Surrogate-model predictions

With ML-predicted HSE06, we obtain for a pair made of a niobium substitutional on hafnium and a phosphorus substitutional on oxygen in monoclinic HfO2 (remark: shallow levels aren't counted) a transition level (8+/6+) above Ev of 1 eV.

With surrogate HSE06, we obtain for a pair made of selenium at a substitutional site and a vanadium interstitial in diamond cubic Si (space group Fd-3m) (remark: shallow levels aren't counted) a double donor level (2+/+) above Ev of 0.12 eV.

Calculations on Te migration by the interstitial mechanism in Al2O3 (space group R-3c) (corundum, charge 0) with ML-estimated r2SCAN yield a migration barrier of 1.44 eV.

With surrogate HSE06, we obtain for Co on Si's site next to a vacancy of Si in 4H-SiC (space group P63mc) (remark: shallow levels aren't counted) an acceptor level (0/−) above Ev of 1.33 eV.

Calculations on As on Zn's site next to interstitial Zn in wurtzite ZnO (space group P63mc) with ML-HSE06 yield an E_bind for neutral pair from neutral constituents (> 0 is attractive) of 0.5 eV.

With ML-HSE06, we obtain for a pair made of an iodine substitutional on oxygen and a vacant gallium site in ZnGaInO4 (space group P2/m) (an ordered alloy) (remark: shallow levels aren't counted) a triple donor level (3+/2+) above Ev of 0.6 eV.

Calculations on a pair made of a silicon substitutional on oxygen and a strontium substitutional on hafnium in ZrHfO4 (space group Pc) (an ordered alloy) with estimated HSE06 (remark: shallow levels aren't counted) yield a transition level (0/2−) above Ev of 3.4 eV.

Calculations on a pair made of antisite sulfur on the molybdenum sublattice and a chlorine interstitial in 2H-MoS2 with ML-predicted HSE06 yield an E_bind for S_Mo⁰ + Cl_i⁰ -> (S_Mo–Cl_i)⁰ (> 0 is attractive) of 1.32 eV.

Calculations on a pair made of arsenic at a substitutional site and scandium at a substitutional site in cubic diamond (C) with ML-HSE06 yield an E_bind for As_C⁺ + Sc_C⁰ -> (As_C–Sc_C)⁺ (> 0 is attractive) of 0.44 eV.

With ML-predicted HSE06, we obtain for a pair made of a lithium substitutional on beryllium and a cobalt interstitial in wurtzite BeO (space group P6_3mc) (remark: shallow levels aren't counted) a double acceptor level (−/2−) above Ev of 8.43 eV.

Calculations on Cu on Ga's site next to Sn on Ga's site in wurtzite GaN (space group P63mc) with ML-predicted HSE06 yield an E_bind for neutral pair from neutral constituents (> 0 is attractive) of 3.02 eV.

Calculations on a pair made of a vacant nitrogen site and a vacant nitrogen site in w-AlN with estimated HSE06 (remark: shallow levels aren't counted) yield a transition level (5+/4+) above Ev of 0.03 eV.